| Crystal | Space group | System | Method | Remark | Result |
|---|---|---|---|---|---|
| Sc2Te2Se | P21/m, monoclinic | - | ML-r2SCAN+rVV10 | - | formation energy -1.6 eV/atom |
| PbSnO3/BiYO3 interface on PrScO3(001) | - | - | an ML model of a dielectric-dependent hybrid+SOC | this method failed a lab check | hole barrier from PbSnO3 into BiYO3 -0.5 eV |
| Li2Se(111) [Fm-3m] grown on Sr3P2O8(0001) [R-3m] | - | - | ML-r2SCAN+rVV10 | this method failed a lab check | work of separation 0.8 J/m² |
| Ga16SrSn7O32 | Cm | - | ML-DFT-r2SCAN | - | formation energy -1.9 eV/atom |
| RbAlSbH | R-3m, rhombohedral | - | ML-DFT-r2SCAN | - | effective hole mass 0.7 m₀ |
| Li2PdO2(011) [Immm] grown on Tl2BeF4(100) [Pnma] | - | - | ML-r2SCAN+rVV10 | this method failed a lab check | work of separation 0.7 J/m² |
| Li3Y2Fe3Cu8Ag8 | Cm | - | ML-DFT-r2SCAN | - | rigidity modulus 33 GPa |
| amorphous Lu18Se77S5 | - | - | ML-r2SCAN+rVV10 | a learned potential made the glass | mass density ρm 5.4 g/cm^3 |
| LiMnInF6 | P42nm, tetragonal | (101) surface plane | ML-r2SCAN+U | - | VBM depth below vacuum 6.4 eV |
| platinum dibismuthide | I4/mmm, tetragonal | (100) surface plane | ML-r2SCAN+rVV10 | - | work function φ 4.0 eV |
| hafnium diantimonide | I4/mcm, tetragonal | neutral Hf vacancy, Hf-rich chemical potentials | ML-DFT-r2SCAN | - | energy of formation 2.6 eV |
| Bi2Al4O9 | Pbam, orthorhombic | Sn substituting for Bi | an ML model of the study of a defect (r2SCAN, against HSE06's band edges) | further charges may be stable | ΔEf of the defect at midgap under optimal growth conditions for its formation 1.5 eV |
| Pm-3m NbIr3(110) on Pa-3 MgSe2(100) | - | - | ML-r2SCAN+rVV10 with HSE06 band edges | this method failed a lab check | Schottky barrier Φn 1.7 eV |
| OsCd on amorphous HfO2 | - | - | ML-DFT-r2SCAN | a learned potential made the glass; this method failed a lab check | effective work function (EWF) 3.8 eV |
| MgZn3TeS3 | Pmn21, orthorhombic | - | ML-r2SCAN+rVV10 | - | rigidity modulus 27 GPa |
| Fe3CoNi12P8 | C2, monoclinic | - | ML-DFT-r2SCAN | - | rigidity modulus 74 GPa |